formula & space group & functional & reflectivity at the bottom of the spectral dip [%] \\
\hline
Sr3Pt3Al & Cmcm & ML-r2SCAN meta-GGA & 34.0 \\